crystal	space group	case	method	remark	result
Li2Cu2NpS4(0 0 1) slab	C2/m	from the bulk band edges	ML-r²SCAN	-	ionization energy 4.33 eV
C16H8Br2F4N2	P-1	-	ML-r2SCAN+rVV10	-	effective mass of holes 6.2 m_e
amorphous Sb18In11Se51S20	-	-	ML-r2SCAN+rVV10	a learned potential made the glass	elastic modulus (E) 22.0 GPa
Mg5V3O8	Cmcm	-	ML-r2SCAN+U	-	electron effective mass 0.39 m_e
SrBi2Ta2O9	Cmc21	(110) surface	ML-r²SCAN	-	ionization energy 6.42 eV
W2Ni8Sn	C2/m	-	ML-r²SCAN	-	estimated VBM–CBM gap 0.00 eV
InGaSb (18.75% In)–AlGaSb (6.25% Al) heterointerface, (001) orientation, at the in-plane lattice constant of InAs	-	-	ML-HSE06 + spin-orbit coupling	this method failed a lab check	conduction-band offset (second layer minus the first layer) 0.12 eV
Si2Ru6B	Fm-3m	-	ML-r²SCAN	-	plasma frequency 5.01 eV
Zr2Ni6Zn	C2/m	-	ML-r²SCAN	-	shear elastic modulus 71 GPa
SrSeO3 (strontium selenite)	P21/m	F replacing O	ML-HSE06	further charges may be stable	ε(1+/0) − E_v 2.78 eV
BiSnTe	Imm2	-	ML-r²SCAN	-	K_0 32.4 GPa
Sr3SiO	Pnma	-	ML-r2SCAN+rVV10	-	κ_L (avg., isotopically pure, 300 K, r2SCAN-BTE) 2.62 W/m-K
Ho2GeTe2S2	Pccm	-	ML-r2SCAN+rVV10	4f levels left out	estimated VBM–CBM gap 0.81 eV
ZrSrPt4	Pmmm	-	ML-r²SCAN	-	estimated VBM–CBM gap 0.00 eV
Au-doped Pt at 900 K	-	-	ML-r²SCAN	-	segregation free energy at grain boundaries (ΔF_seg) -0.14 eV
Sm5Si2N8	P1	-	ML-r²SCAN	-	shear elastic modulus 75 GPa
YNI	P-3m1	-	ML-r²SCAN	-	K_0 24.3 GPa
Al3Sc(111) on MoC(10−10) (tungsten carbide structure)	-	-	ML-r2SCAN+rVV10	this method failed a lab check	reversible work per unit area to separate the interface into two free surfaces 3.86 J/m^2
ZrGa2	P6222	-	ML-r²SCAN	without LO-TO splitting	ω_max(Γ) 234 cm-1
Tl2Mg2US6	C2/m	temperature: 300	ML-r2SCAN+rVV10	-	κ_L (avg., isotopically pure, 300 K, r2SCAN-BTE) 1.23 W/m-K
a-Ga0.6Mg0.4Ox	-	-	ML-r2SCAN+rVV10	a learned potential made the glass	formation energy per atom (E_form) -2.33 eV per atom
Li4Ta4Co4NiGe5	I-4	-	ML-r²SCAN	-	formation energy from the elements -0.36 eV per atom
Ba3Sb2O8	R-3	-	ML-r²SCAN	-	K_0 67 GPa
amorphous silicon barium oxynitride (Si0.7Ba0.3O0.256N0.963)	-	-	ML-r2SCAN+rVV10	a learned potential made the glass	material density 3.95 g/cc
MgAs2	P21/c	As-site vacancy	ML-r2SCAN with HSE06 band edges	further charges may be stable	ε(1+/0) − E_v 0.61 eV
a-Ta0.58Ti0.37Si0.05Ox	-	-	ML-r2SCAN+rVV10	a learned potential made the glass	formation energy per atom (E_form) -3.10 eV per atom
LiSrBr3(1 1 0) slab	P4mm	-	ML-r2SCAN+rVV10	-	ionization energy 7.05 eV
SrSb2F8(1 1 0) slab	C2/m	from the bulk band edges	ML-HSE06	-	ionization energy 7.43 eV
Tb3S4	I-43d	-	ML-HSE06	4f levels left out	estimated VBM–CBM gap 0.00 eV
BGa7O12	P1	-	ML-GW (G0W0 from r2SCAN)	-	estimated VBM–CBM gap 5.28 eV
PdAsO4	C2/c	O–As antisite pair, charge: 0	ML-r²SCAN	-	swap energy ΔE_swap for two nearby atoms 6.24 eV
CdGe4Bi2S11	P-1	-	ML-HSE06	-	estimated VBM–CBM gap 2.19 eV